Properties predicted by machine learning for known or invented materials.

Crystal  Functional  Remark  Hole barrier from the first layer into the second [eV]
β-AlInxGa1−xO3 (x = 0.25)/β-(AlxIn1−x)2O3 (x = 0.75), pseudomorphic on β-Al1.25Ga0.75O3(−201)  an ML model of a dielectric-dependent hybrid + SOC  this method failed a lab check  -0.03
SrxPb1−xTiO3 (x = 0.5)/SrZrxTi1−xO3 (x = 0.25), pseudomorphic on KNbO3(001)  an ML model of a dielectric-dependent hybrid + SOC  this method failed a lab check  0.94
CaxPb1−xSnO3 (x = 0.5)/LaInO3, pseudomorphic on Ba0.5Pb0.5HfO3(001)  an ML model of a dielectric-dependent hybrid + SOC  this method failed a lab check  0.46
BaxSr1−xTiO3 (x = 0.5)/CaHfO3, pseudomorphic on PbGeO3(001)  an ML model of a dielectric-dependent hybrid + SOC  this method failed a lab check  0.66
β-Al0.5In0.25Ga1.25O3/β-Al1.25In0.5Ga0.25O3, pseudomorphic on β-Al0.25In0.25Ga1.5O3(010)  an ML model of a dielectric-dependent hybrid + SOC  this method failed a lab check  0.25
β-Al0.25In0.5Ga1.25O3/β-AlInxGa1−xO3 (x = 0.5), pseudomorphic on β-Al0.75In0.5Ga0.75O3(−201)  an ML model of a dielectric-dependent hybrid + SOC  this method failed a lab check  0.18
Ba0.5Ca0.5Hf0.25Ti0.75O3/K0.5Ag0.5Nb0.25Sb0.75O3, pseudomorphic on GdScO3(001)  an ML model of a dielectric-dependent hybrid + SOC  this method failed a lab check  -0.11
La0.5Bi0.5Al0.75Sc0.25O3/NaTaxNb1−xO3 (x = 0.75), pseudomorphic on KNbO3(001)  an ML model of a dielectric-dependent hybrid + SOC  this method failed a lab check  0.25